Machine-learned estimates follow: all values approximate what the named method would give, and none is a calculation or measurement. Some random noise has been added.

In ML-hybrid DFT (HSE06), the binding energy (positive if they attract) (between neutral defects) associated with the sulfur-iron pair (S_Te–Fe_Cd) in zinc-blende CdTe (No. 216) is 0.6 eV.
Estimated binding energy (positive if they attract) (between neutral defects) for the Ag–Mg complex (Ag_B–Mg_B) in hexagonal BN (ML-hybrid DFT (HSE06)): 1.20 eV.
The short answer is that the ML-hybrid DFT (HSE06) association energy (isolated defects minus complex) for neutral pair from neutral constituents for a defect pair of Ta substituting for Hf and Sb substituting for O in Hf1 O4 Si1 (I4₁/amd) is 3.29 eV.
The entry for one F atom in place of a host S atom adjacent to one Na atom adsorbed on the sheet in 1L MoS2 records the ML-hybrid DFT (HSE06) neutral complex binding energy as about 1.18 eV.
The ML-hybrid DFT (HSE06) number for the E$_{b}$ for neutral defects (positive means attraction) of a complex of an Al substitutional on Si and a Ga substitutional on Si in β-Si$_{3}$N$_{4}$ is about 0.88 eV.
The neutral-pair binding energy obtained with ML-hybrid DFT (HSE06) for the Bi_S substitutional defect as a nearest neighbour of an extra Na atom on the monolayer in 1L WS2 is about 1.5 eV.
We consider Cl on N's site next to Sc on Ga's site in wurtzite GaN (P63mc), for which the ML-hybrid DFT (HSE06) binding energy of the complex for neutral defects (> 0 is attractive) is 1.1 eV.
For the Ni-Si pair (Ni_i–Si_In) in bixbyite In2O3 (Ia-3), the binding energy of the complex for neutral defects (energy cost of separating the pair) at the ML-hybrid DFT (HSE06) level of theory is about 0.8 eV.
When C-site Sb neighboring an Au interstitial in 4H-SiC is treated with ML-hybrid DFT (HSE06), the association energy for neutral pair from neutral constituents (energy released on pairing) is 2.14 eV.
The binding energy of the complex for neutral defects (positive if bound) that ML-hybrid DFT (HSE06) assigns to Br on O's site next to interstitial Sc in α-Al2O3 (R-3c) is -1.7 eV.
